# Learned estimates of DFT results for possibly hypothetical materials (not simulated directly)

Task: estimate the ML-DFT (r2SCAN) result for a neutral vacant O site in YCuOBr<sub>2</sub> in No. 129 (at the O-rich extreme).
Answer: formation enthalpy 6.28 eV

Q: What does ML-DFT (r2SCAN) give for amorphous Si47Y41Al12 oxynitride with 41% N (remark: a learned potential made the glass)?
A: The low-frequency dielectric constant is 12.9.

Task: estimate the ML-r2SCAN+rVV10 with HSE06 band edges result for KYS<sub>2</sub>(0001) [R-3m] on an AgI(110) [F-43m] substrate.
Answer: hole barrier from the film into the substrate 1.69 eV

Task: estimate the ML-hybrid DFT (HSE06) result for quadruple perovskite CaCu<sub>3</sub>Cr<sub>4</sub>O<sub>12</sub>.
Answer: estimated band gap 0.00 eV

Q: What does ML-r2SCAN+rVV10 give for the HoMg(100) [Pm-3m]/Ge(111) [Fd-3m] interface (remark: this method failed a lab check)?
A: The interfacial work of separation is 3.01 J/m2.

Q: What does ML-r2SCAN+rVV10 with HSE06 band edges give for CuZn(110)/MgSiN<sub>2</sub>(100) (β-NaFeO2 structure)?
A: The electron Schottky barrier is 3.28 eV.

Q: What does ML-DFT (r2SCAN) give for the (001) Cu<sub>2</sub>Hg<sub>3</sub>Ga<sub>2</sub>S<sub>2</sub>Br<sub>6</sub> surface in No. 2?
A: The ionisation energy is 5.76 eV.

Q: What does ML-r2SCAN with HSE06 band edges give for the O self-interstitial in YNdO<sub>3</sub> in No. 62 (at the allowed chemical potentials that minimize its formation energy) (remark: further charges may be stable)?
A: The formation energy (E<sub>F</sub> = E<sub>g</sub>/2) is 0.02 eV.

Task: estimate the ML-hybrid DFT (HSE06) result for amorphous Ge32Si13Se42Te13 (remark: a learned potential made the glass).
Answer: estimated E<sub>g</sub> excluding tail states 1.88 eV

Task: estimate the ML-DFT (r2SCAN) result for V4GaC3 in P63/mmc.
Answer: ρ(300 K) 33.9 micro-ohm cm

Task: estimate the ML-DFT (r2SCAN) result for crystalline Tc<sub>3</sub>SiN<sub>4</sub>/HfO<sub>2</sub> (remark: a learned potential made the glass).
Answer: unrelaxed work of adhesion 2.24 J/m2

Q: What does ML-DFT (r2SCAN) give for HgWO<sub>4</sub> in No. 15?
A: The optical dielectric constant calculated with r2SCAN is 4.86.

Q: What does ML-hybrid DFT (HSE06) give for Cd-site In in ordered Cd<sub>0.5</sub>Zn<sub>0.5</sub>Te in No. 160 (remark: further charges may be stable)?
A: The charge-state transition level (+/0) referenced to the VBM is 1.68 eV.

Q: What does ML-r2SCAN+rVV10 give for the Al(110) [Fm-3m]/BaNb<sub>4</sub>O<sub>6</sub>(001) [P4/mmm] interface (remark: this method failed a lab check)?
A: The interfacial work of separation is 1.30 J/m2.

Q: What does an ML model of the study of a defect (r2SCAN, against HSE06's band edges) give for In-site Ga in Cu<sub>2</sub>ZnIn<sub>2</sub>S<sub>5</sub> in No. 8 (remark: further charges may be stable)?
A: The defect formation energy for a midgap Fermi level, minimized over the allowed atomic chemical potentials is 0.02 eV.

Task: estimate the ML-DFT (r2SCAN) result for Sr<sub>3</sub>Co/SiO<sub>2</sub> (remark: a learned potential made the glass; this method failed a lab check).
Answer: EWF 2.86 eV

Q: What does ML-DFT (r2SCAN) give for SnRuS in P21/c?
A: The bulk modulus K is 118 GPa.

Q: What does ML-r2SCAN with HSE06 band edges give for Cu-site Ni in orthorhombic BaCu<sub>2</sub>Se<sub>2</sub> (at the allowed chemical potentials that minimize its formation energy) (remark: further charges may be stable)?
A: The formation energy (E<sub>F</sub> = E<sub>g</sub>/2) is 0.63 eV.

Task: estimate the ML-DFT (r2SCAN) result for AlNi<sub>4</sub>Te<sub>8</sub>Pd in No. 64.
Answer: Drude plasma energy ħΩ_p 2.58 eV

Task: estimate the ML-r2SCAN+U result for CsNbSi2O6 in C2/c.
Answer: hole effective mass m<sub>h</sub>* 7.1 m_e

Task: estimate the ML-r2SCAN+rVV10 result for a TiTe<sub>2</sub> contact to monolayer GeS.
Answer: rigid work of separation 0.30 J/m2

Q: What does ML-r2SCAN with HSE06's shift give for a-Ag<sub>28</sub>As<sub>45</sub>Se<sub>27</sub> (remark: a learned potential made the glass; this method failed a lab check)?
A: The estimated Tauc band gap is 0.56 eV.

Task: estimate the ML-r2SCAN+rVV10 result for an Ag(100) contact to monolayer WSe<sub>2</sub>.
Answer: rigid work of separation 0.68 J/m2

Q: What does ML-DFT (r2SCAN) give for TiCu on AlAs(110)?
A: The interfacial energy is 0.34 J/m2.